# Approximate values from a learned model for possibly hypothetical materials

When KClF4 (C2/c, #15) is calculated with ML-r2SCAN shifted to the HSE06 gap, the direct absorption coefficient at 589 nm is 0.0 per μm.
We ran ML-r2SCAN shifted to the HSE06 gap on LiYW2O8 (P2/c, #13) and found that its direct absorption coefficient at 589 nm is 0.0 per μm.
We ran ML-r2SCAN+rVV10 shifted to the HSE06 gap on ordered BaBe3Si0.5Sn0.5As2P2 (P2_1, #4) and found that its direct absorption coefficient at 589 nm is 3.2 per μm.
We ran ML-r2SCAN+rVV10 shifted to the HSE06 gap on ThH2Br2 (R-3m) and found that its direct absorption coefficient at 589 nm is 0.0 per μm.
When CaCdZn2Se4 (I-42m) is calculated with ML-r2SCAN+rVV10 shifted to the HSE06 gap, the direct absorption coefficient at 589 nm is 0.0 per μm.
When CsXeCl7 (P2_13, #198) is calculated with ML-r2SCAN shifted to the HSE06 gap, the direct absorption coefficient at 589 nm is 0.0 per μm.
We ran ML-r2SCAN+rVV10 shifted to the HSE06 gap on Rb2ReO3Cl3 (Pnma, #62) and found that its direct absorption coefficient at 589 nm is 0.0 per μm.
When Mg2CaI6 (P-31m, #162) is calculated with ML-r2SCAN+U+rVV10 shifted to the HSE06 gap, the direct absorption coefficient at 589 nm is 0.0 per μm.
When C15H14O5Re (I-42d) is calculated with ML-r2SCAN+rVV10 shifted to the HSE06 gap, the direct absorption coefficient at 589 nm is 0.0 per μm.
We ran ML-r2SCAN shifted to the HSE06 gap + spin-orbit coupling on Rb2U2WO10 (P2_1/c, #14) and found that its direct absorption coefficient at 589 nm is 0.0 per μm.
We ran ML-r2SCAN+rVV10 shifted to the HSE06 gap on K7TaAs4 (Pmn21) and found that its direct absorption coefficient at 589 nm is 5.1 per μm.
We ran ML-r2SCAN+rVV10 shifted to the HSE06 gap on C6H6CrN3O2S (P-1, #2) and found that its direct absorption coefficient at 589 nm is 0.0 per μm.
We ran ML-r2SCAN shifted to the HSE06 gap + spin-orbit coupling on Al(NH3)2Cl3 (C2/m, #12) and found that its direct absorption coefficient at 589 nm is 0.0 per μm.
When Ca6Sm2SiSe4O7 (P4_2/mcm, #132) is calculated with ML-r2SCAN shifted to the HSE06 gap, the direct absorption coefficient at 589 nm is 0.0 per μm.
We ran ML-r2SCAN+rVV10 shifted to the HSE06 gap on C10H12AgN5O3 (C2/c) and found that its direct absorption coefficient at 589 nm is 0.0 per μm.
We ran ML-r2SCAN shifted to the HSE06 gap + spin-orbit coupling on La21YLu7ScSe45 (P-1, #2) and found that its direct absorption coefficient at 589 nm is 0.0 per μm.
When YFeGe2O9 (P6_222, #180) is calculated with ML-r2SCAN+U shifted to the HSE06 gap, the direct absorption coefficient at 589 nm is 0.2 per μm.
We ran ML-r2SCAN+U shifted to the HSE06 gap on GdFeO4 (I41/amd) and found that its direct absorption coefficient at 589 nm is 9.7 per μm.
We ran ML-r2SCAN shifted to the HSE06 gap on CaAlF5 (C2/c, #15) and found that its direct absorption coefficient at 589 nm is 0.0 per μm.
We ran ML-r2SCAN+rVV10 shifted to the HSE06 gap on O15H15BrN4 (Pbcn) and found that its direct absorption coefficient at 589 nm is 0.0 per μm.
When La2WO5(O2) (Pnma, #62) is calculated with ML-r2SCAN+rVV10 shifted to the HSE06 gap, the direct absorption coefficient at 589 nm is 0.0 per μm.
When Rb2NaNbS4 (Fddd) is calculated with ML-r2SCAN+rVV10 shifted to the HSE06 gap, the direct absorption coefficient at 589 nm is 0.0 per μm.
When Na2CaNp2TiPb2O13 (C2/c) is calculated with ML-r2SCAN shifted to the HSE06 gap, the direct absorption coefficient at 589 nm is 0.0 per μm.
We ran ML-r2SCAN+rVV10 shifted to the HSE06 gap on NaLiSnSe2 (Cc, #9) and found that its direct absorption coefficient at 589 nm is 2.2 per μm.
When C10H8N6 (P2_1, #4) is calculated with ML-r2SCAN+rVV10 shifted to the HSE06 gap, the direct absorption coefficient at 589 nm is 0.0 per μm.
When ScCrGeO5 (Pbam, #55) is calculated with ML-r2SCAN+U shifted to the HSE06 gap, the direct absorption coefficient at 589 nm is 0.0 per μm.
When double perovskite Y2NiMnO6 is calculated with ML-r2SCAN+U shifted to the HSE06 gap, the direct absorption coefficient at 589 nm is 0.0 per μm.
When Cs2WO2S2 (C2/m, #12) is calculated with ML-r2SCAN+rVV10 shifted to the HSE06 gap, the direct absorption coefficient at 589 nm is 0.0 per μm.
When C6H13Cl2Co2NO11 (Cc, #9) is calculated with ML-r2SCAN+U+rVV10 shifted to the HSE06 gap, the direct absorption coefficient at 589 nm is 0.0 per μm.
We ran ML-r2SCAN shifted to the HSE06 gap on CsAg(NO3)2 (P2_1/c, #14) and found that its direct absorption coefficient at 589 nm is 0.0 per μm.
When ordered SrTe0.5Se0.5 (R-3m, #166) is calculated with ML-r2SCAN+rVV10 shifted to the HSE06 gap, the direct absorption coefficient at 589 nm is 0.0 per μm.
When ordered Mg0.5Cd0.5TlF3 (Fm-3m, #225) is calculated with ML-r2SCAN shifted to the HSE06 gap, the direct absorption coefficient at 589 nm is 0.0 per μm.